Estimates, from a fitted model

Columns: ML-estimated melting point [K]; ML-estimated enthalpy of formation [eV per atom]
TiInCo2: 1600 -0.35
RbMnMo2O2F7: 990 -2.67
Er2Bi: 2000 -0.77
EuRb3Cl6: 980 -2.35
MnFe2: 1600 -0.02
Br3N: 250 0.20
CaNi7Ge4: 1400 -0.42
MnNiAs: 1200 -0.36
Mg3Cd8Hg6Se15S2: 1200 -0.66
Cs3ErSiF10: 930 -3.65
CaMn2: 1300 0.02
PdAl2: 1500 -0.65
Mg6Bi5 (R-3c): 840 -0.29
EuTeMoO6: 1300 -2.23
TlSnI3: 580 -0.58
Si4S3: 1200 -0.45